Approximate values: calculated results with some random noise added.

With exchange and correlation described by approximate r2SCAN, the E(solute at interface) − E(solute in bulk In₀.₅Ga₀.₅As) for the In₀.₅Ga₀.₅As/InP(001) heterojunction with an interfacial F interstitial (0.72×10¹⁴ cm⁻²) is about -0.2 eV.
For a system consisting of substitutional C on the N site at the Al₀.₂₅Ga₀.₇₅N/GaN(0001) interface (2.85×10¹⁴ cm⁻²), the approximate r2SCAN E(solute at interface) − E(solute in bulk Al₀.₂₅Ga₀.₇₅N) is about -0.36 eV.
For the E(solute at interface) − E(solute in bulk Si₀.₅Ge₀.₅) of the Si₀.₅Ge₀.₅/Si(111) heterostructure with an interfacial Ge or Si atom replaced by Tl (1.95×10¹⁴ cm⁻²) (remark: the alloy is an ordered stand-in), approximate r2SCAN yields 0.03 eV.
Approximate HSE06 E(solute at interface) − E(solute in bulk InP) for substitutional O on the As or P site at the In₀.₅Al₀.₅As/InP(001) heterointerface (1.43×10¹⁴ cm⁻²): -0.32 eV.
At the approximate r2SCAN level, the E(solute at interface) − E(solute in bulk GaAs) for substitutional Mg on the Al or Ga site at the Al₀.₂₅Ga₀.₇₅As/GaAs(001) heterointerface (0.78×10¹⁴ cm⁻²) is 0.02 eV.
When Bi in place of Ge or Si at the interface of Ge on Si(110) (1.59×10¹⁴ per cm²) is treated with approximate r2SCAN, the energy of segregation from the silicon interior to the interface is about -0.04 eV.
The E(solute at interface) − E(solute in bulk GaN) obtained with approximate HSE06 for substitutional C on the N site at the In₀.₂₅Ga₀.₇₅N/GaN(0001) interface (2.85×10¹⁴ cm⁻²) is -0.2 eV.
Result for substitutional Sb on the N site at the AlN/GaN(0001) interface (2.85×10¹⁴ cm⁻²), approximate HSE06 level, E(solute at interface) − E(solute in bulk GaN): 0.03 eV.
The approximate r2SCAN value of the energy of segregation from the silicon interior to the interface for Te in place of Ge or Si at the interface of Si0.5Ge0.5 on Si(110) (0.6×10¹⁴ per cm²) (remark: the alloy is an ordered stand-in) is -0.1 eV.
The approximate HSE06 data give the energy of segregation from the germanium interior to the interface for Ge on (001)-oriented Si₀.₂₅Ge₀.₇₅ with N occupying Ge or Si lattice sites at the interface (1.59×10¹⁴ cm⁻²) (remark: another sort of site lies lower; the alloy is an ordered stand-in) as -0.14 eV.
With the approximate r2SCAN functional, the energy of segregation from the germanium interior to the interface for S in place of Ge or Si at the interface of Ge on Si(110) (1.59×10¹⁴ per cm²) works out to about 0.03 eV.
Approximate r2SCAN E(solute at interface) − E(solute in bulk InP) for Fe in place of Ga or In at the interface of In0.5Ga0.5As on InP(001) (1.43×10¹⁴ per cm²): -0.08 eV.
The short answer is that the approximate r2SCAN E(solute at interface) − E(solute in bulk In₀.₅Ga₀.₅P) for substitutional C on the As or P site at the In₀.₅Ga₀.₅P/GaAs(001) heterointerface (0.78×10¹⁴ cm⁻²) is -0.2 eV.
With approximate r2SCAN, the energy of segregation from the germanium interior to the interface for substitutional B on Ge or Si sites at the Si₀.₅Ge₀.₅/Ge(001) interface (0.78×10¹⁴ cm⁻²) (remark: the alloy is an ordered stand-in) is about 0.00 eV.
The approximate r2SCAN data give the E(solute at interface) − E(solute in bulk GaN) for substitutional Sc on the Al or Ga site at the Al₀.₂₅Ga₀.₇₅N/GaN(0001) heterointerface (2.85×10¹⁴ cm⁻²) as about -0.1 eV.
